Surrogate-model predictions

* beta-Ga2O3 [C2/m, No. 12], iron in an interstitial position adjacent to chlorine on the oxygen site: estimated HSE06 (remark: shallow levels aren't counted) transition level above valence band (+3/+2) 1.71 eV
* Si, nickel in an interstitial position adjacent to substitutional lithium: ML-HSE06 (remark: shallow levels aren't counted) transition level above valence band (0/-1) 0.53 eV
* m-O2Zr, nitrogen in an interstitial position adjacent to a missing zirconium atom: ML-predicted HSE06 (remark: shallow levels aren't counted) transition level above valence band (-3/-5) 3.97 eV
* HfSiO4 [I41/amd], Ga on O's site next to Sn on Hf's site: estimated HSE06 (remark: shallow levels aren't counted) transition level above valence band (+3/+1) 2.65 eV
* hafnium zirconium oxide (HfZrO4) [Pc, No. 7], zinc on the zirconium site adjacent to phosphorus on the oxygen site, chemically ordered alloy: surrogate HSE06 (remark: shallow levels aren't counted) transition level above valence band (+3/+1) 2.64 eV
* CaF2 [Fm-3m], Cu on Ca's site next to interstitial Cr: surrogate HSE06 (remark: shallow levels aren't counted) transition level above valence band (+1/0) 4.72 eV
* alpha-quartz SiO2 [P3221], P on O's site next to Sb on Si's site: ML-HSE06 (remark: shallow levels aren't counted) transition level above valence band (0/-2) 6.2 eV
* indium gallium zinc oxide (InGaZnO4) [P2/m, No. 10], scandium on the gallium site adjacent to beryllium on the indium site, chemically ordered alloy: ML-predicted HSE06 (remark: shallow levels aren't counted) transition level above valence band (0/-1) 0.84 eV
* ferroelectric orthorhombic HfO2, tungsten on the hafnium site adjacent to scandium on the hafnium site: ML-HSE06 (remark: shallow levels aren't counted) transition level above valence band (+1/0) 3.18 eV
* wurtzite AlN [P63mc], Na on Al's site next to Y on Al's site: ML-predicted HSE06 (remark: shallow levels aren't counted) transition level above valence band (-1/-2) 1.77 eV
* cubic In2O3, silicon on the indium site adjacent to beryllium on the indium site: ML-estimated HSE06 (remark: shallow levels aren't counted) transition level above valence band (+2/+1) 0.89 eV
* rutile SnO2 [P42/mnm], As on Sn's site next to interstitial H: ML-predicted HSE06 (remark: shallow levels aren't counted) transition level above valence band (+2/0) 2.1 eV
* zinc telluride (ZnTe), silicon on the zinc site adjacent to niobium on the zinc site: ML-HSE06 (remark: shallow levels aren't counted) transition level above valence band (+1/0) 1.37 eV
* molybdenite (MoS2) [P63/mmc, No. 194], phosphorus on the sulfur site adjacent to iron on the molybdenum site: ML-HSE06 (remark: shallow levels aren't counted) transition level above valence band (0/-1) 0.17 eV
* β-N4Si3, tin on the silicon site adjacent to barium on the silicon site: ML-HSE06 (remark: shallow levels aren't counted) transition level above valence band (+2/+1) 0.07 eV
* ZrSiO4 [I41/amd], La on Zr's site next to Ti on Si's site: ML-estimated HSE06 (remark: shallow levels aren't counted) transition level above valence band (0/-1) 0.55 eV
* sinoite (N2OSi2), missing nitrogen atom adjacent to chlorine on the oxygen site: ML-HSE06 (remark: shallow levels aren't counted) transition level above valence band (0/-2) 5.19 eV
* Ge, carbon in an interstitial position adjacent to substitutional strontium: estimated HSE06 (remark: shallow levels aren't counted) transition level above valence band (0/-1) 0.52 eV
* theta-Al2O3, carbon in an interstitial position adjacent to zinc on the aluminum site: surrogate HSE06 (remark: shallow levels aren't counted) transition level above valence band (-2/-3) 5.75 eV
* zinc oxide (ZnO), nitrogen in an interstitial position adjacent to a missing oxygen atom: estimated HSE06 (remark: shallow levels aren't counted) transition level above valence band (+1/-1) 2.36 eV
* wurtzite GaN [P63mc], As on N's site next to interstitial Fe: ML-HSE06 (remark: shallow levels aren't counted) transition level above valence band (+3/+2) 0.18 eV
* zinc-blende GaAs [F-43m], F on As's site next to Ga on As's site: estimated HSE06 (remark: shallow levels aren't counted) transition level above valence band (+1/0) 0.24 eV
* indium phosphide (InP), oxygen on the phosphorus site adjacent to molybdenum on the indium site: surrogate HSE06 (remark: shallow levels aren't counted) transition level above valence band (+1/0) 0.86 eV
* aluminum arsenide (AlAs), arsenic self-interstitial adjacent to gallium on the aluminum site: ML-estimated HSE06 (remark: shallow levels aren't counted) transition level above valence band (+3/+2) 0.07 eV
* hexagonal GeO2, titanium on the germanium site adjacent to hafnium on the germanium site: ML-estimated HSE06 (remark: shallow levels aren't counted) transition level above valence band (+1/0) 0.59 eV
* β-CSi, antimony on the carbon site adjacent to bismuth on the carbon site: ML-predicted HSE06 (remark: shallow levels aren't counted) transition level above valence band (+3/+2) 0.02 eV
* cubic O3Y2, sodium on the yttrium site adjacent to magnesium on the yttrium site: ML-predicted HSE06 (remark: shallow levels aren't counted) transition level above valence band (-2/-3) 1.73 eV
* anatase (O2Ti), vanadium in an interstitial position adjacent to indium on the titanium site: ML-predicted HSE06 (remark: shallow levels aren't counted) transition level above valence band (+3/+2) 0.55 eV
* antiferrodistortive O3SrTi, hafnium on the strontium site adjacent to arsenic on the titanium site: surrogate HSE06 (remark: shallow levels aren't counted) transition level above valence band (+1/0) 3.29 eV
* 2H-S2W, chlorine in an interstitial position adjacent to selenium on the sulfur site: ML-estimated HSE06 (remark: shallow levels aren't counted) transition level above valence band (0/-1) 1.2 eV
* diamond (C), hydrogen in an interstitial position adjacent to substitutional zinc: ML-estimated HSE06 (remark: shallow levels aren't counted) transition level above valence band (0/-1) 1.52 eV
* gallium phosphide (GaP), manganese in an interstitial position adjacent to tin on the gallium site: surrogate HSE06 (remark: shallow levels aren't counted) transition level above valence band (+1/0) 1.78 eV